compound	space group	theory	static dielectric constant ε_0
C₃H₁₀NO₃P	P2₁	ML-r2SCANh	3.95
RhBiO₅As	P2₁/c	ML-r2SCAN and HSE06	15.4
SiTeS₄	P1	ML-r2SCAN and r2SCAN+rVV10	11.4
HfAl₄MgSc₂O₁₂	Pm	ML-HSE	16.8
Mg₂BiLi₃O₆	C2/m	ML-r²SCAN	16.2
GaSiP	P4₂/mmc	ML-r²SCAN	11.6
ZnCdSe₂	Pmn2₁	ML-r²SCAN	9.9
Sn₂Sr₃O₇	P422	ML-r2SCAN and r2SCAN+rVV10	15.0
Au₃Si₄P₄H	R3m	ML-r²SCAN	11.9
InBeMgAsTe₂	P6₃mc	ML-r2SCAN and r2SCAN+rVV10	10.1
AlGaZn₃O₆	R3m	ML-r2SCAN and HSE06	9.1
C12H11IN2O	P-1	ML-r2SCAN+rVV10 and HSE06	4.15